Estimates from a network trained on simulations for real and hypothetical materials (not first-principles results):

hexagonal Ga2P2Sr (P63/mmc), (10-12) face by ML-r2SCAN -> surface energy 0.83 J/m²
hexagonal PSnSr3 (P63/mmc), (10-11) face by ML-r2SCAN+rVV10 -> surface energy 0.64 J/m²
monoclinic EuHf4Nb16Sm3 (C2/c), (100) face by ML-PBEsol -> surface energy 1.71 J/m²
monoclinic CH7N9 (P21/c), (010) face by ML-r2SCAN -> surface energy 0.12 J/m²